Within ML-r2SCAN+D3, amorphous Ge–Si–As–Te–Se (17 at.% Ge, 13 at.% Si, 14 at.% As, 12 at.% Te and 44 at.% Se) (remark: a learned potential made the glass) is found to have an E_form of -0.15 eV atom⁻¹.
Within ML-DFT (r2SCAN), amorphous Si-Sc-La-O-N (cation ratio Si:Sc:La = 55:30:15, N/(N+O) = 0.27) (remark: a learned potential made the glass) is found to have an E_form of -2.73 eV atom⁻¹.
amorphous Si82Ti18 oxide was studied in ML-DFT (r2SCAN) (remark: a learned potential made the glass), where its E_form equals -2.94 eV atom⁻¹.
amorphous GeTe (atomic ratio Ge:Te = 10:90) was studied in ML-r2SCAN+D3 (remark: a learned potential made the glass), where its E_form equals 0.10 eV atom⁻¹.
amorphous Ta88Al12 oxynitride with 17% N was studied in ML-DFT (r2SCAN) (remark: a learned potential made the glass), where its E_form equals -2.52 eV atom⁻¹.
Within ML-r2SCAN+D3, amorphous Mn–As–Se (25 at.% Mn, 18 at.% As and 57 at.% Se) (remark: a learned potential made the glass) is found to have an E_form of -0.40 eV atom⁻¹.
Within ML-DFT (r2SCAN), amorphous Sc45Se37Al18 oxide (remark: a learned potential made the glass) is found to have an E_form of -2.67 eV atom⁻¹.
amorphous SiLaTaOx (Si:La:Ta = 57:27:16) was studied in ML-DFT (r2SCAN) (remark: a learned potential made the glass), where its E_form equals -3.15 eV atom⁻¹.
amorphous Si96Sc4 oxide was studied in ML-DFT (r2SCAN) (remark: a learned potential made the glass), where its E_form equals -2.94 eV atom⁻¹.
amorphous S54Ti46 oxynitride with 20% N was studied in ML-DFT (r2SCAN) (remark: a learned potential made the glass), where its E_form equals -2.10 eV atom⁻¹.
Within ML-DFT (r2SCAN), amorphous Ta-Si-Al-O-N (cation ratio Ta:Si:Al = 43:42:15, N/(N+O) = 0.06) (remark: a learned potential made the glass) is found to have an E_form of -2.81 eV atom⁻¹.
amorphous La75Ta14Si11 oxide was studied in ML-DFT (r2SCAN) (remark: a learned potential made the glass), where its E_form equals -3.44 eV atom⁻¹.
amorphous As–Sb–Se (17 at.% As, 11 at.% Sb and 72 at.% Se) was studied in ML-r2SCAN+D3 (remark: a learned potential made the glass), where its E_form equals -0.02 eV atom⁻¹.
Within ML-r2SCAN+D3, amorphous As10Si15Te62Se13 (remark: a learned potential made the glass) is found to have an E_form of 0.01 eV atom⁻¹.
amorphous Mg-Si-O-N (cation ratio Mg:Si = 76:24, N/(N+O) = 0.4) was studied in ML-DFT (r2SCAN) (remark: a learned potential made the glass), where its E_form equals -2.06 eV atom⁻¹.
amorphous Ge–Si–Se (27 at.% Ge, 14 at.% Si and 59 at.% Se) was studied in ML-r2SCAN+D3 (remark: a learned potential made the glass), where its E_form equals -0.25 eV atom⁻¹.
amorphous Si-Sc-O-N (cation ratio Si:Sc = 94:6, N/(N+O) = 0.35) was studied in ML-DFT (r2SCAN) (remark: a learned potential made the glass), where its E_form equals -2.20 eV atom⁻¹.
Within ML-r2SCAN+D3, amorphous Ga–Ge–S (13 at.% Ga, 9 at.% Ge and 78 at.% S) (remark: a learned potential made the glass) is found to have an E_form of -0.21 eV atom⁻¹.
amorphous Ge–Sb–Se (34 at.% Ge, 17 at.% Sb and 49 at.% Se) was studied in ML-r2SCAN+D3 (remark: a learned potential made the glass), where its E_form equals -0.10 eV atom⁻¹.
Within ML-DFT (r2SCAN), amorphous Si-La-Y-O-N (cation ratio Si:La:Y = 67:25:8, N/(N+O) = 0.2) (remark: a learned potential made the glass) is found to have an E_form of -2.79 eV atom⁻¹.
amorphous As–Se–S (54 at.% As, 14 at.% Se and 32 at.% S) was studied in ML-r2SCAN+D3 (remark: a learned potential made the glass), where its E_form equals -0.01 eV atom⁻¹.
amorphous ScSiAlOx (Sc:Si:Al = 64:25:11) was studied in ML-DFT (r2SCAN) (remark: a learned potential made the glass), where its E_form equals -3.39 eV atom⁻¹.
Within ML-r2SCAN+D3, amorphous Ga–As–Te–Se (6 at.% Ga, 45 at.% As, 15 at.% Te and 34 at.% Se) (remark: a learned potential made the glass) is found to have an E_form of -0.03 eV atom⁻¹.
amorphous La-Si-Al-O-N (cation ratio La:Si:Al = 41:35:24, N/(N+O) = 0.12) was studied in ML-DFT (r2SCAN) (remark: a learned potential made the glass), where its E_form equals -3.10 eV atom⁻¹.
amorphous SiZrLaOx (Si:Zr:La = 44:28:28) was studied in ML-DFT (r2SCAN) (remark: a learned potential made the glass), where its E_form equals -3.33 eV atom⁻¹.
amorphous Sr65Te29Mg6 oxide was studied in ML-DFT (r2SCAN) (remark: a learned potential made the glass), where its E_form equals -2.48 eV atom⁻¹.
Within ML-DFT (r2SCAN), amorphous SiScOx (Si:Sc = 66:34) (remark: a learned potential made the glass) is found to have an E_form of -3.14 eV atom⁻¹.
Within ML-r2SCAN+D3, amorphous Ge–Si–As–Se (14 at.% Ge, 10 at.% Si, 22 at.% As and 54 at.% Se) (remark: a learned potential made the glass) is found to have an E_form of -0.16 eV atom⁻¹.
Within ML-r2SCAN+D3, amorphous Ga–Si–Te (40 at.% Ga, 5 at.% Si and 55 at.% Te) (remark: a learned potential made the glass) is found to have an E_form of -0.28 eV atom⁻¹.
Within ML-r2SCAN+D3, amorphous Al–Ga–Te–Se (26 at.% Al, 5 at.% Ga, 23 at.% Te and 46 at.% Se) (remark: a learned potential made the glass) is found to have an E_form of -0.51 eV atom⁻¹.
Within ML-r2SCAN+D3, amorphous Ga–S (34 at.% Ga and 66 at.% S) (remark: a learned potential made the glass) is found to have an E_form of -0.58 eV atom⁻¹.
amorphous Ga–As–Sb–Se (13 at.% Ga, 30 at.% As, 33 at.% Sb and 24 at.% Se) was studied in ML-r2SCAN+D3 (remark: a learned potential made the glass), where its E_form equals -0.12 eV atom⁻¹.